According to ML-DFT (r2SCAN), LiSn2S4 (No. 221) has a G of 28 GPa.

At the ML-DFT (r2SCAN) level, Rb2Sn4O9 (No. 12) shows a G of 34 GPa.

At the ML-DFT (r2SCAN) level, CrIrVSe4 (No. 1) shows a G of 47 GPa.

At the ML-DFT (r2SCAN) level, NaEr4S5 (No. 71) shows a G of 53 GPa.

At the ML-DFT (PBEsol) level, ruthenium disulfide (RuS2) (No. 136) shows a G of 111 GPa.

According to ML-DFT (r2SCAN), HfAl9Zn2 (No. 123) has a G of 39 GPa.

According to ML-DFT (r2SCAN), Re2Sn3Pd9N10 (No. 156) has a G of 52 GPa.

At the ML-DFT (r2SCAN) level, Ca2NiSn2 (No. 59) shows a G of 29 GPa.

According to ML-r²SCAN+rVV10, NaLi2Mg6In3Te12 (I-42m) has a G of 11 GPa.

At the ML-DFT (r2SCAN) level, TaRh4Cu5 (No. 123) shows a G of 67 GPa.

According to ML-DFT-LDA, ZrVPd6 (P4/mmm) has a G of 96 GPa.

At the ML-DFT (r2SCAN) level, MgNiB4 (No. 65) shows a G of 124 GPa.

According to ML-DFT (r2SCAN), Zr2Rh6Al (No. 164) has a G of 73 GPa.

At the ML-DFT (r2SCAN) level, RbMn2F5 (No. 8) shows a G of 22 GPa.

At the ML-DFT (r2SCAN) level, La14MgBi (No. 123) shows a G of 16 GPa.

At the ML-DFT (r2SCAN) level, Ho2GeN2 (No. 62) shows a G of 79 GPa.

At the ML-DFT (PBEsol) level, Li4NiPd6As6 (No. 229) shows a G of 36 GPa.

At the ML-DFT (r2SCAN) level, LiCa2ReN4 (No. 11) shows a G of 44 GPa.

At the ML-DFT (r2SCAN) level, SrCaAuSb (No. 129) shows a G of 23 GPa.

According to ML-DFT (r2SCAN), Y2O(SeO4)2 (No. 92) has a G of 35 GPa.

At the ML-r²SCAN+rVV10 level, Cs2CaSnBr6 (No. 225) shows a G of 11 GPa.

At the ML-r²SCAN+rVV10 level, RbNa3La4Te6S2 (No. 166) shows a G of 17 GPa.

At the ML-DFT (r2SCAN) level, MoIrP (Pnma) shows a G of 123 GPa.

According to ML-r²SCAN+rVV10, CrSbSe4 (No. 12) has a G of 21 GPa.